Provenance: each value below was estimated by a machine-learned model emulating the named method, and none was calculated or measured. Some random noise has been added.

According to ML-predicted HSE, the binding energy of the complex for neutral defects (energy cost of separating the pair) for a nearest-neighbor Mo<sub>i</sub>–Nb<sub>i</sub> pair in rhombohedral perovskite lanthanum aluminate equals 3.03 eV.
ML-predicted HSE puts the attachment energy (one extra neutral interstitial joining a neutral cluster, positive if bound) for interstitial gold trapped by a vacancy with four N on neighbouring lattice sites in silicon (Si) at 1.8 eV.
Turning to an interface between copper and silicon(100) containing a substitutional carbon atom (remark: an idealized interface), the ML-predicted r²SCAN segregation energy per atom (most stable interface position minus a position inside the semiconductor) amounts to about -0.1 eV.
According to ML-predicted r²SCAN, the energy of segregation (dopant at the optimal interface site minus dopant in the semiconductor) for the cobalt interstitial in the interfacial region of erbium/silicon(111) (remark: an idealized interface) equals -1.36 eV.
For a system consisting of the nearest-neighbour pair of an added tungsten atom on top of the layer and a vacant Mo site in 1L molybdenum diselenide, the ML-predicted HSE pair stabilization energy (energy saved by combining two neutral defects into a neutral complex) is 6.5 eV.
Q: What is the ML-predicted r²SCAN relaxed film-substrate work of separation for the platinum(111)-on-fluorite-type calcium fluoride (111) interface carrying 13.5 atoms/nm² of fluorine (remark: not checked against measurements)? A: 0.1 J m⁻².
The ML-predicted HSE functional places the pair binding energy for neutral pair from neutral constituents (positive means attraction) for the scandium–indium complex (Scᵢ–In_Si) in zircon-type ZrSiO₄ at 7.1 eV.
What does ML-predicted r²SCAN+rVV10 give for the relaxed interfacial work of separation of the silver(111)/Mn5Si3-type pentatitanium trisilicide (10-10) junction incorporating oxygen at a dose of 1.4e15 cm^-2 (remark: this method has passed no lab check, and failed one on pairs that react)? about 0.8 J m⁻².
ML-predicted HSE predicts the Eb for neutral defects (positive = bound) for the Ta–Pd complex (Taᵢ–Pd_{Ge}) in α-germanium to be 1.8 eV.
Checked the ML-predicted HSE defect-pair binding energy (all species neutral, positive for attraction) for a pair of adjacent defects in 1L tungsten diselenide comprising the hydrogen adatom and platinum substituting for W and got 1.66 eV.
Based on ML-predicted HSE, the pairing energy (> 0 is attractive) for neutral defects for the Zn–Zn complex (Zn$_\text{i}$–Zn$_\text{i}$) in cubic BAs (F$\bar{4}$3m, no. 216) is estimated at 1.11 eV.
